Estimated by a model fitted to DFT

With ML-predicted r²SCAN+rVV10, we obtain for P4/mmm FePt(001) on P213 RuGe(110) (remark: this method failed a lab check: work of separation) a work of separation W_sep of 3.86 J/m². With ML-predicted r²SCAN+rVV10, we obtain for the Ta3B2(110)/Ni3P(100) interface a work of separation W_sep of 4.86 J/m². Calculations on the V3B2(100)/TbNiSb(110) interface with ML-predicted r²SCAN+rVV10 (remark: this method failed a lab check: work of separation) yield a work of separation W_sep of 3.16 J/m². With ML-predicted r²SCAN+rVV10, we obtain for the Sn(100)/LaCuOSe(101) interface (remark: this method failed a lab check: work of separation) a work of separation W_sep of 0.63 J/m². With ML-predicted r²SCAN+rVV10, we obtain for the SrNbO3(010)/NiSb(10-11) interface a work of separation W_sep of 2.31 J/m². Calculations on the MoSi2(001)/SiC2N4(100) interface with ML-predicted r²SCAN+rVV10 (remark: this method failed a lab check: work of separation) yield a work of separation W_sep of 1.27 J/m². Calculations on the Ti2O3(0001)/ZrCl2(0001) interface with ML-predicted r²SCAN+rVV10 (remark: this method failed a lab check: work of separation) yield a work of separation W_sep of 0.48 J/m². With ML-predicted r²SCAN+rVV10, we obtain for the Hf5Si3(0001)/BaZnOS(011) interface (remark: this method failed a lab check: work of separation) a work of separation W_sep of 1.99 J/m².